Machine-learning estimates, not calculations

Task: estimate the ML-estimated HSE06 result for Cd at a site normally held by Si as a nearest neighbour of C at an interstitial site in alpha-quartz SiO2.
Answer: binding energy (positive if they attract) (between neutral defects) 5.54 eV

Q: What does estimated HSE06 give for the C_O-Cl_O pair in c-In2O3?
A: The energy lowering upon pairing, C_O(+2) + Cl_O(+1) → C_O–Cl_O(+3) is -0.37 eV.